These calculated values have been blurred a little, so none is exact.

For the E_F − E_v at the interface of a WSi2/N-terminated diamond(001) Schottky contact (remark: this method failed its lab check), approximate r²SCAN with HSE06 band edges yields 2.24 eV.
Checked the approximate DFT (r2SCAN) binding energy E_b (La_Hf (q = 0) + Y_Hf (q = 0) ⇌ (La_Hf-Y_Hf) (q = 0), positive if bound) for the (Y_Hf–La_Hf) defect complex in polar orthorhombic hafnium oxide (Pca21, #29) and got about -0.05 eV.
Within approximate hybrid DFT (HSE06), the metastable (-/2-) CTL below the CBM for the (Al_Zr–Al_Hf) defect complex in monoclinic ordered Hf0.5Zr0.5O2 (Pc, #7, an ordered alloy) comes to 4.3 eV.
The site energy for In-site substitution in the third atomic plane of InP (referenced to the main interfacial site) that approximate DFT (r2SCAN) assigns to Zn in place of Ga or In at the interface of In0.5Ga0.5As on InP(001) (1.43×10¹⁴ per cm²) is 0.17 eV.
For a Σ11(113) grain boundary in Mo with C at interstitial site 1 and a vacancy at the most open host site, the approximate LDA (Quantum ESPRESSO, on a learned potential's structure) segregation energy per defect is about -1.32 eV.
In this work, the energy barrier for migration within the (0 0 1) plane for interstitial vanadium diffusion in 4H-silicon carbide (q=+2, unpaired electrons: 3) at the approximate DFT (r2SCAN) level is about 2.93 eV.
If you need the E_F − E_v at the interface for a CoSi/Si(001) Schottky contact, with interfacial Ba (remark: this method failed its lab check), approximate r²SCAN with HSE06 band edges gives 0.64 eV.
The approximate hybrid DFT (HSE06) result for the binding energy E_b (neutral defects, positive if bound) of the (V_Si–F_O) defect complex in alpha-quartz silica (P3221, #154) (remark: the host may rearrange around F_O(0)) is 5.43 eV.
Note on Cl on O's site next to Na on Cu's site in Cu2O (Pn-3m) (remark: Cl_O–Na_Cu(-1) has rearranged away from the named sites): metastable (0/-) CTL above the VBM with approximate DFT (r2SCAN) is -0.26 eV.
Approximate DFT (r2SCAN) segregation energy per defect for the S-doped Cu Σ17(410) grain boundary (spacious substitutional site): about -0.46 eV.
Note on interstitial antimony diffusion in 4H-silicon carbide (q=+3): energy barrier for migration within the (0 0 1) plane with approximate hybrid DFT (HSE06) is 3.7 eV.
The table lists the approximate hybrid DFT (HSE06) metastable (+/0) CTL above the VBM for the (Fe_Ga–C_N) defect complex in α-gallium nitride as 0.5 eV.
In approximate hybrid DFT (HSE06), the metastable (7+/6+) CTL below the CBM associated with the (N_O–F_O) defect complex in anatase titanium dioxide (I41/amd, #141) (remark: F_O–N_O(+6) has rearranged away from the named sites; F_O–N_O(+6) may not be converged) is about 4.05 eV.
